Neural-network predictions for materials that may not exist (not first-principles results)

We ran ML-HSE on a Mn-for-Hf substitution (MnHf) in tetragonal Hf3GeO8 [I-42m] (remark: further charges may be stable) and found that its acceptor ionization energy (0/1-) is 1.76 eV.

We ran ML-r²SCAN+U on orthorhombic Zn8H9O4F3 [Imma] (remark: without LO-TO splitting) and found that its highest-frequency Γ mode without LO–TO splitting is 3212 cm-1.

When amorphous Mo-B-P-Ti (36 at.% B, 22 at.% P and 5 at.% Ti, balance Mo) is calculated with ML-r²SCAN (remark: a learned potential made the glass), the formation energy is -0.22 eV atom⁻¹.

We ran ML-r²SCAN+rVV10 on amorphous Te-Si-As-Ge (11 at.% Si, 5 at.% As and 3 at.% Ge, balance Te) (remark: a learned potential made the glass) and found that its formation energy is 0.08 eV atom⁻¹.

When tetragonal Ca5Y8Co4O21 [I4/m] is calculated with ML-r²SCAN+U, the E_form is -3.19 eV atom⁻¹.

When orthorhombic Cs7Ge2AsH8 [Pca21] is calculated with ML-HSE, the predicted electronic band gap is 2.08 eV.

We ran ML-r²SCAN+rVV10 on NaCdAl3Sb4 [P-42m] and found that its B_0 is 45.7 GPa.

When orthorhombic Ba23PbHf4O32 [Cmmm] is calculated with ML-r²SCAN, the E_form is -2.98 eV atom⁻¹.

When triclinic Al5AgGeAs2Se3 [P1] (at 300 K) is calculated with ML-r²SCAN, the monoisotopic lattice thermal conductivity is 5.2 W/(m K).

We ran ML-HSE on M-type hexaferrite CaFe12O19 and found that its predicted electronic band gap is 2.67 eV.

We ran ML-r²SCAN with HSE06 band edges on a Ti3Ga/ZnTe (001) Schottky contact (remark: this method failed a lab check) and found that its Schottky barrier height for electrons is 1.27 eV.

We ran ML-r²SCAN+rVV10 on orthorhombic NaBa4BiTe3 (102) [Pnma] and found that its ionisation energy is 3.49 eV.

We ran ML-r²SCAN+rVV10 with HSE06 band edges on a CaCd2P2 (10-11)/BaTiF6 (01-12) junction and found that its ΔE_v (CaCd2P2 relative to BaTiF6) is 5.90 eV.

We ran ML-r²SCAN+rVV10 on the (12-1) surface of RbBiSnS4 [P21/c] and found that its E_surf is 0.37 J m-2.

When monoclinic NaPO2 [P21/c] is calculated with ML-r²SCAN, the high-frequency relative permittivity is 2.63.

We ran ML-HSE on a Te vacancy defect (VTe) in orthorhombic Ge3TeSe2 [Cmc21] (remark: further charges may be stable) and found that its ε(1+/0) − E_v is 0.18 eV.

When cubic La6Sn2NF [Fm-3m] is calculated with ML-r²SCAN+rVV10, the shear modulus is 37.6 GPa.

We ran an ML model of a dielectric-dependent hybrid + spin-orbit coupling on the interface of LaAl0.5Lu0.5O3 with CaTiO3 (substrate: SrTiO3(001)) (remark: this method failed a lab check) and found that its ΔE_v (LaAl0.5Lu0.5O3 relative to CaTiO3) is 0.20 eV.

We ran ML-HSE06 + spin-orbit coupling on the interface of In0.25Ga0.75As0.75Sb0.25 with GaAs (substrate: Zn0.5Cd0.5Se(001)) (remark: this method failed a lab check) and found that its ΔE_c (GaAs relative to In0.25Ga0.75As0.75Sb0.25) is 0.08 eV.

We ran ML-HSE on monoclinic CrNbO4 [P2/c] and found that its predicted electronic band gap is 3.59 eV.

We ran ML-r²SCAN on tetragonal PdAl2O4 (105) [I-42d] (from the bulk band edges) and found that its ionisation energy is 6.43 eV.

We ran ML-r²SCAN+rVV10 on monoclinic Sc2Hf3Ge4 [P21/c] and found that its E_form is -0.90 eV atom⁻¹.

When orthorhombic Rb2CuMoS4 [Fddd] is calculated with ML-r²SCAN+rVV10, the effective mass (holes) is 4.9 m₀.

When a Si-on-Ru antisite (SiRu) in cubic In6RuSi2O8 [Fm-3m] is calculated with ML-r²SCAN with HSE06 band edges (remark: further charges may be stable), the ε(1+/0) − E_v is 1.29 eV.

We ran ML-r²SCAN on a Zr2Rh/CdSe (0001) Schottky contact and found that its specific interfacial energy is -0.60 J m-2.

We ran ML-r²SCAN on tetragonal NaAuTa2O6 (112) [P42/nmc] and found that its E_surf is 1.07 J m-2.

When monoclinic CsLi2ICl2 [P21] is calculated with ML-r²SCAN+rVV10, the effective mass (holes) is 2.81 m₀.

We ran ML-r²SCAN with HSE06 band edges on a Ru/ZnO (0001) Schottky contact (remark: this method failed a lab check) and found that its Schottky barrier height for electrons is 0.81 eV.

When Ni3GeO5 [P21] is calculated with ML-HSE, the predicted electronic band gap is 3.38 eV.

We ran ML-r²SCAN on monoclinic Sr2GdBiO6 [P21/c] and found that its E_form is -2.62 eV atom⁻¹.

We ran ML-r²SCAN+rVV10 on CuMnGaSe3 [Cm] and found that its predicted electronic band gap is 0.71 eV.

We ran ML-r²SCAN on monoclinic Ag2HgSnTeSe3 [Cm] and found that its predicted electronic band gap is 0.00 eV.